Estimates for ideal, clean interfaces

R-3m MoB2(10-14) on I4/mcm Ta2Si(101)
functional: ML-r2SCAN+rVV10
interface separation energy: 4.31 J m⁻²

ZrAl3(001) [I4/mmm]/MoC(10-10) [P-6m2] interface
functional: ML-r2SCAN+rVV10
interface separation energy: 4.57 J m⁻²

Th(100) [Fm-3m]/ZrH2(101) [I4/mmm] interface
functional: ML-r2SCAN+rVV10
interface separation energy: 2.14 J m⁻²

P63/mmc Co(10-11) on Fm-3m GeTe(100)
functional: ML-r2SCAN+rVV10
remark: this method failed a lab check: work of separation
interface separation energy: 2.21 J m⁻²

Mg(0001) [P6_3/mmc]/YSi2(103) [I4_1/amd] interface
functional: ML-r2SCAN+rVV10
interface separation energy: 1.38 J m⁻²

Lu(10-10) [P6_3/mmc]/Hf3AlN(001) [Cmcm] interface
functional: ML-r2SCAN+rVV10
interface separation energy: 3.09 J m⁻²

NiAl(111) [Pm-3m]/BaSiF6(10-10) [R-3m] interface
functional: ML-r2SCAN+rVV10
remark: this method failed a lab check: work of separation
interface separation energy: 0.38 J m⁻²

Ho(0001) [P6_3/mmc]/Nb(110) [Im-3m] interface
functional: ML-r2SCAN+rVV10
interface separation energy: 3.27 J m⁻²

P3121 GeO2(10-11) on F-43m BeS(110)
functional: ML-r2SCAN+rVV10
interface separation energy: 0.82 J m⁻²

ZrC(100) [Fm-3m]/Ge(111) [Fd-3m] interface
functional: ML-r2SCAN+rVV10
remark: this method failed a lab check: work of separation
interface separation energy: 2.09 J m⁻²

P42/mnm MoO2(100) on P63/mmc AuSn(0001)
functional: ML-r2SCAN+rVV10
interface separation energy: 0.78 J m⁻²

R32 Ni3Se2(11-20) on F-43m SiC(111)A
functional: ML-r2SCAN+rVV10
remark: this method failed a lab check: work of separation
interface separation energy: 3.67 J m⁻²

V5Si3(110) [I4/mcm]/CdTe(110) [F-43m] interface
functional: ML-r2SCAN+rVV10
remark: this method failed a lab check: work of separation
interface separation energy: 1.96 J m⁻²

TaN(10-10) [P-6m2]/Cu2CdGeTe4(110) [I-42m] interface
functional: ML-r2SCAN+rVV10
remark: this method failed a lab check: work of separation
interface separation energy: 0.74 J m⁻²

Fm-3m Ag(100) on P63/mmc Ru2B3(10-12)
functional: ML-r2SCAN+rVV10
interface separation energy: 2.82 J m⁻²

CaCl2(010) [Pnnm]/ThSe2(100) [Pnma] interface
functional: ML-r2SCAN+rVV10
interface separation energy: 0.61 J m⁻²